Estimates, from a fitted model

Columns: ML-estimated Debye temperature θ_D [K]; ML-estimated enthalpy of formation from the elements [eV/atom]; ML-estimated compression modulus [GPa]
Er0.01Sm0.99 is 167, -0.03, 37.4
EuGe2Ir2 is 228, -0.76, 109
Ir0.91Se1.92O0.08 is 245, -0.40, 120
LaPt2.24Ge1.76 is 241, -0.95, 143
Sr2Ge3Pd is 265, -0.67, 55
Ge0.13TePb0.87 is 171, -0.33, 40.4
Zn1.08Si0.98Te0.02 is 382, -0.03, 77
CaP2 is 401, -0.87, 50
Hf0.92Zr0.08O2 is 482, -3.89, 194
Ca3Cl is 253, -1.06, 23.0
PrHfNb is 176, -0.04, 71
LaCo0.84Bi1.836Sb0.204 is 201, -0.58, 71
Ag5Na2TbF10 (Pnma, orthorhombic) is 226, -2.23, 58
Co0.25Au0.75RuVSi is 321, -0.38, 217
La2GaNi9 is 352, -0.32, 130
Ge5Pd6 is 276, -0.48, 142